Estimates for ideal, clean interfaces

Within ML-r2SCAN+rVV10, a CaIn<sub>2</sub>P<sub>2</sub> (0001) (P6<sub>3</sub>/mmc)/RbAu (110) (Pm-3m) junction is found to have a work of separation (WoS) of 1.2 J m-2.
F-43m HfPdSn(100) on Pa-3 MgSe2(100) was studied in ML-r2SCAN+rVV10, where its work of separation (WoS) equals 1.77 J m-2.
Within ML-r2SCAN+rVV10, Fm-3m LaMg3(111) on Pnma GdAlO3(110) (remark: this method failed a lab check: work of separation) is found to have a work of separation (WoS) of 1.86 J m-2.
Within ML-r2SCAN+rVV10, I41md NbP(101) on I41/amd TiO2(101) (remark: this method failed a lab check: work of separation) is found to have a work of separation (WoS) of 0.99 J m-2.